Output of a DFT surrogate for known or invented materials (not calculations)

[ML-r²SCAN+rVV10 with HSE06 band edges] ScAl₃(100)/SiO₂(001) (I4̄2d) Schottky contact (remark: this method failed a lab check): n-SBH = 2.58 eV
[ML-r²SCAN+rVV10 with HSE06 band edges] RuO₂(110)/Ca₂GeO₄(100) Schottky contact (remark: this method failed a lab check): n-SBH = 3.39 eV
[ML-r²SCAN+rVV10 with HSE06 band edges] monoclinic MoTe₂(001)/PbSe(100) Schottky contact (remark: this method failed a lab check): n-SBH = 0.36 eV
[ML-r²SCAN+rVV10 with HSE06 band edges] P213 CoSi(111) on C2/c Bi2Se3O10(100) (remark: this method failed a lab check): n-SBH = 1.57 eV
[ML-r²SCAN+rVV10 with HSE06 band edges] AuSn(101̄1)/MgS(100) Schottky contact (remark: this method failed a lab check): n-SBH = 1.80 eV
[ML-r²SCAN+rVV10 with HSE06 band edges] RuAl(110)/Ba₂HfS₄(001) Schottky contact (remark: this method failed a lab check): n-SBH = -0.70 eV
[ML-r²SCAN+rVV10 with HSE06 band edges] Ca(110)/Te₂SO₇(010) Schottky contact (remark: this method failed a lab check): n-SBH = 1.91 eV
[ML-r²SCAN+rVV10 with HSE06 band edges] P63/mmc Ti3SiC2(0001) on Fm-3m ZrO2(111) (remark: this method failed a lab check): n-SBH = 0.70 eV
[ML-r²SCAN+rVV10 with HSE06 band edges] ZrSi₂(001)/CaGa₄O₇(100) Schottky contact (remark: this method failed a lab check): n-SBH = 0.93 eV
[ML-r²SCAN+rVV10 with HSE06 band edges] Au(100)/AlNbO₄(001) Schottky contact (remark: this method failed a lab check): n-SBH = 1.18 eV
[ML-r²SCAN+rVV10 with HSE06 band edges] ZrW₂(110)/BeS(110) Schottky contact (remark: this method failed a lab check): n-SBH = 1.38 eV
[ML-r²SCAN+rVV10 with HSE06 band edges] FeCo(110)/Ba₃As₁₄(001) Schottky contact (remark: this method failed a lab check): n-SBH = 0.91 eV
[ML-r²SCAN+rVV10 with HSE06 band edges] TaP(101)/MgSe(100) Schottky contact (remark: this method failed a lab check): n-SBH = 0.63 eV
[ML-r²SCAN+rVV10 with HSE06 band edges] Y₂C₃(100)/AlInAs₂(001) [zincblende (100)] Schottky contact (remark: this method failed a lab check): n-SBH = 0.48 eV
[ML-r²SCAN+rVV10 with HSE06 band edges] YP(100)/Hf₂N₂S(0001) Schottky contact, lattice match 2 (remark: this method failed a lab check): n-SBH = 0.34 eV
[ML-r²SCAN+rVV10 with HSE06 band edges] Cmcm Fe3Al2Si4(001) on Fm-3m BaS(100) (remark: this method failed a lab check): n-SBH = 0.39 eV